Estimates for ideal, clean interfaces

F-43m GaAs(100) on I-42d AgAlS2(101) by surrogate r²SCAN+rVV10 -> W_sep 0.97 J/m²
Cu₃Au (110) (Pm-3m)/MgS (100) (Fm-3m) stack by surrogate r²SCAN+rVV10 (remark: this method failed a lab check: work of separation) -> W_sep 1.25 J/m²
VP (10-10) (P6₃/mmc)/Co₂Al₉ (001) (P2₁/c) stack by surrogate r²SCAN+rVV10 -> W_sep 2.94 J/m²
Sn (110) (I4₁/amd)/NiSb (0001) (P6₃/mmc) stack by surrogate r²SCAN+rVV10 -> W_sep 2.63 J/m²
I4/mmm In(101) on R-3m AgScO2(0001) by surrogate r²SCAN+rVV10 (remark: this method failed a lab check: work of separation) -> W_sep 2.31 J/m²